These calculated values have been blurred a little, so none is exact

With approximate r2SCAN, we obtain for Fe migration by the interstitial mechanism in HfSiO4 (I41/amd) (zircon-type, charge 0, unpaired electrons: 2) a migration energy barrier along the [0 0 1] direction of 0.95 eV.